Neural-network predictions for materials that may not exist (not calculations)

Crystal & Space group & Method & Imaginary part of the dielectric constant at a wavelength of 633 nm \\
\hline
BiGaO2 & P63/mmc & ML-DFT (r2SCAN) & 2 \\
Y2Mg4NiAg & Amm2 & ML-DFT (r2SCAN) & 20 \\